Estimates, from a fitted model

# ML-estimated point of fusion [K]; ML-estimated highest optical phonon frequency [cm-1]; ML-estimated bulk modulus [gigapascals]; ML-estimated volume per atom [Å³ per atom]
LuNiFe2, 1453, 269, 119, 14.84
Nd0.98Tb0.02, 1244, 120, 32.7, 34.1
Ti26Fe8In9, 1430, 311, 118, 16.85
Rh2Ga3, 1354, 263, 160, 14.76
YbCl5, 489, 401, 11.9, 29.0
PtCo5, 1710, 267, 203, 11.84
Ho26Ni8F9, 1382, 275, 74, 20.9
Dy2Hf3Al6C9, 2458, 796, 177, 12.50
Bi0.25Sb0.75, 755, 138, 38.7, 31.7
FeNiO2, 1782, 520, 162, 9.97
RbInBr4, 642, 225, 10.4, 36.9
Te2F3, 615, 436, 24.9, 20.0
KBiS3, 849, 368, 23.8, 27.5
Li2Ce, 668, 307, 18.1, 26.9
Rb9Ce3Pr2Br24, 937, 186, 16.4, 37.0
NaHg3I7, 504, 201, 13.7, 39.9
TaTl, 1621, 163, 117, 20.6
Fe0.5Ni0.5S0.92, 1227, 376, 86, 15.34
AgMn2, 1384, 251, 87, 15.84
Cs2ZrI6 (Fm-3m), 1022, 186, 11.3, 43.9
Ni5Hg, 1395, 284, 160, 12.41
InCl3 (indium trichloride), 681, 309, 13.4, 26.5
LiNdF4, 1132, 446, 78, 12.46
Ta2Pb2O7, 1713, 855, 122, 14.11